The numbers that follow are not calculations or measurements: all are machine-learned estimates of what the specified method would give. Some random noise has been added.

The predicted relaxed work of separation (impurity left on the energetically preferred surface) for MoB(112) covered first with 13.0 H atoms per square nanometre and then with AgMg(110) (remark: this method has passed no lab check, and failed one on pairs that react), using ML-estimated r2SCAN+rVV10, is about 1.54 J/m2.
Based on ML-estimated r²SCAN, the relaxed adhesion energy (work per area to split the interface, minimized over which surface keeps the impurity) for Sn(100)/MoB(110) with 12.5 atoms of S per square nanometre between film and substrate (remark: not checked against measurements) is estimated at 1.1 J/m2.
As for an interface holding B at a coverage of 0.58 ML between Cr(110) and NiGe(011) (remark: not checked against measurements), the relaxed film-substrate work of separation with ML-estimated r²SCAN comes out at 3.3 J/m2.
For an interface holding N impurities at 4.4e14 cm⁻² between RuAl(110) and polar orthorhombic hafnia-type HfO2(210) (remark: this method failed a lab check: a work of adhesion's change between two substrates), the ML-estimated r2SCAN+rVV10 work of separation (relaxed, with the impurity staying on whichever surface gives the lower energy) is 1.7 J/m2.
The entry for the Ru(0001)/SrF2(110) interface after the addition of an amount of C equivalent to 0.80 ML (remark: this method failed a lab check: a work of adhesion's change between two substrates) records the ML-estimated r2SCAN+rVV10 relaxed separation work (lower of the values for leaving the impurity on the film or on the substrate) as about 0.3 J/m2.
The ML-estimated r²SCAN functional places the relaxed film-substrate work of separation for Cu(111) bonded to YTaO4(010) with 1.0e15 atoms/cm² of B in between (remark: not checked against measurements) at 0.79 J/m2.
For a film of Au(111) on SrO-terminated SrTiO3(001) with O at 0.75 monolayer coverage at the interface (remark: not checked against measurements), the relaxed work of separation expected from ML-estimated r²SCAN is 0.9 J/m2.
According to ML-estimated r2SCAN+rVV10, the work of separation for Au(001) on Hf-terminated SrHfO3(101) with S at 0.50 monolayer coverage trapped beneath the film (remark: this method failed a lab check: a work of adhesion's change between two substrates) equals 0.9 J/m2.
In the case of a film of Hf(0001) on Pd2Si(11-21) with a sheet density of 4.7e14 C atoms per cm² at the interface (remark: this method has passed no lab check, and failed one on pairs that react), the relaxed work of separation (impurity left on the energetically preferred surface) from ML-estimated r2SCAN+rVV10 is 2.8 J/m2.
Applied to RuAl(110) on MgAl2O4(001) with 13.8 N atoms per square nanometre trapped beneath the film (remark: not checked against measurements), ML-estimated r²SCAN gives the relaxed work of separation (cost per unit area of detaching the film, with the impurity on the more favourable face) as 0.1 J/m2.
Density functional theory with ML-estimated r2SCAN+rVV10 puts the relaxed adhesion energy (work per area to split the interface, minimized over which surface keeps the impurity) for baddeleyite-type HfO2(111) coated with Cu(111), with B at a dose of 1.0e15 cm^-2 at the boundary (remark: this method failed a lab check: a work of adhesion's change between two substrates) at 1.0 J/m2.
